Estimates, from a fitted model

Each compound, then its ML-estimated Debye temperature θ_D [kelvin]
MgFe2 is 409
tetragonal LaFeAsO$_{0.96}$F$_{0.04}$ (P4/nmm) is 316
ScAsOsO6 is 474
B$_3$Nd$_2$O$_{19}$Ta$_3$Zr$_2$ is 456
Ca2PdSi3 is 384
O$_{11}$Pb$_4$Sb$_4$ is 213
AlGd$_2$Pd$_2$ is 218
Gd$_3$Nd$_2$O$_{15}$ScTi$_4$ is 462